compound, space group, theory, remark, highest Γ-point phonon frequency [cm-1]
CaZn3S4, "P-421m, no. 113", ML-r2SCANh, without LO-TO splitting, 360
HoCuS2, "P43212, no. 96", ML-r2SCANh, without LO-TO splitting, 361
ZrAgAu, "P21/m, no. 11", ML-DFT-r2SCAN, without LO-TO splitting, 187
Hf5Zr5I8N8O4, Pmm2, ML-r2SCAN+rVV10, without LO-TO splitting, 796
lithium thiogallate, "Pna21, no. 33", ML-DFT-r2SCAN, without LO-TO splitting, 410
ZnPt3O6, "Cmmm, no. 65", ML-DFT-HSE06, without LO-TO splitting, 771
LaAsO3, "R-3, no. 148", ML-PBE0, without LO-TO splitting, 763
SrAc3Mn3CrO12, Cm, ML-r2SCAN+U, without LO-TO splitting, 660
Pd2As2O7, C2/m, ML-DFT-r2SCAN, without LO-TO splitting, 925
FrCu2F6, I41/amd, ML-DFT-r2SCAN, without LO-TO splitting, 531
C7H6BrNO, "P212121, no. 19", ML-r2SCAN+U, without LO-TO splitting, 3247
Dy7GaCu8S16, Ima2, ML-DFT-r2SCAN, without LO-TO splitting, 380
AgAlGeS4, "I-4, no. 82", ML-DFT-r2SCAN, without LO-TO splitting, 448
DyIO3, "Pnma, no. 62", ML-DFT-r2SCAN, without LO-TO splitting, 700
Na2Tl3Cu5F15, "P-1, no. 2", ML-r2SCAN+U, without LO-TO splitting, 517
BaPb3O4, "P-3m1, no. 164", ML-r2SCAN+rVV10, without LO-TO splitting, 574